Within ML-r2SCAN+rVV10 with HSE06 band edges, AgInS$_2$(110) on La$_2$SiO$_5$(010) is found to have a valence offset (film less substrate) of 1.89 eV.

TiZr$_3$Sb$_2$N$_2$ (P3m1, no. 156) was studied in ML-DFT (r2SCAN), where its shear modulus equals 65 GPa.